Rough figures, taken from calculations and perturbed at random.

Our approximate HSE06 estimate of the E_seg (relative to bulk GaAs) for P incorporated on the As sublattice at the Al₀.₅Ga₀.₅As-on-GaAs(001) interface (1.56×10¹⁴ cm⁻²) is about -0.10 eV.
For reference, the approximate HSE06 complex binding energy (energy released on pairing) for N_O••••• + Ti_Zr•• -> (N_O-Ti_Zr)••••••• for the complex formed by a substitutional Ti impurity at the Zr site and a substitutional N impurity at the O site in monoclinic ZrO₂ (remark: N_O–Ti_Zr(+7) may not be converged; the host may rearrange around Ti_Zr(+2)) is about 1.0 eV.
Method: approximate HSE06; property: three-dimensional migration energy; structure: Br migration by the interstitial mechanism in TiO2 (P42/mnm, rutile, charge +1); value: about 0.9 eV.
Question: For the complex formed by a missing O atom and a substitutional Hf impurity at the Al site in sapphire (Al₂O₃), what is the complex binding energy (energy released on pairing) for Hf_Al′ + v_O× -> (Hf_Al-v_O)′ in approximate HSE06? Answer: about 2.40 eV.
In approximate HSE06, the (+2/0) charge transition level below the CBM associated with Ti on Hf's site next to a vacancy of Hf in HfO2 (Pca21) (remark: Ti_Hf–v_Hf(+2) can rearrange into a lower defect; the host may rearrange around Ti_Hf–v_Hf(+2); the host may rearrange around Ti_Hf–v_Hf(0); Ti_Hf–v_Hf can rearrange into a lower defect) is 5.13 eV.
Within approximate HSE06, the complex binding energy (energy released on pairing) for EF at midgap for Bi on Si's site next to Ge on Si's site in diamond cubic Si (Fd-3m) comes to 0.3 eV.
Approximate r2SCAN predicts the energy at the substitutional site in the sixth Si atomic layer relative to the main interface site for Te_Ge or Te_Si at the Si₀.₅Ge₀.₅/Si(111) interface (1.95×10¹⁴ cm⁻²) (remark: the alloy is an ordered stand-in) to be 0.0 eV.
The three-dimensional migration energy for Agᵢ diffusion in monoclinic HfO₂ (singly positive), according to approximate HSE06, is 2.9 eV.
For copper containing dissolved selenium at 800 kelvin, the Gibbs free energy of grain boundary segregation expected from approximate r2SCAN is -0.83 eV.
Applied to ScS(100) on a TiGe₂(010) substrate, approximate r2SCAN+rVV10 gives the separation work as about 1.3 J/m^2.
Modelling tetragonal YSi₂(001) on a Gd₃BiO₃(100) substrate (remark: this method failed a lab check: work of separation) with approximate r2SCAN+rVV10, one finds that the separation work is about 1.3 J/m^2.
Our approximate r2SCAN estimate of the Gibbs free energy of grain boundary segregation for Ru in Ni at 750 K is -0.4 eV.
